Estimates, from a fitted model

compound | ML-estimated elastic constant c12 [gigapascals]
manganese phosphide (MnP2) (P43212): 43
titanium germanide (Ti3Ge): 80
KNaCl2: 11
tin iridium oxide (Sn0.2Ir0.8O2): 210
Zn0.99Ni0.01 intermetallic: 42
Ta3Ni7 intermetallic: 200
Mg0.98Fe0.02O2H2: 43
KH3GeO4: 23
CrCoNi0.7Pd0.3 intermetallic: 140
RbEuBrCl3: 11
CuIr intermetallic: 200
Ce0.98Y0.02 intermetallic: 15
Zr6Ta intermetallic: 75
rhenium tungsten silicide (Re0.71W0.29Si2) (P63/mmc): 140
RuSe0.02S1.98: 61
CaAl3 intermetallic: 30
Si2Se: 15
titanium tantalum sulfide (Ti0.9135Ta0.1015S2): 34
Al0.8Co5.688Ni0.632W0.88: 170
HfSi6Ni6I6O17: 43
KBr0.31Cl0.69: 7.2
Ag0.99Au0.01: 90
CoNbV intermetallic: 160
molybdenum vanadium oxide (Mo1.8V0.2O3) (R-3c): 160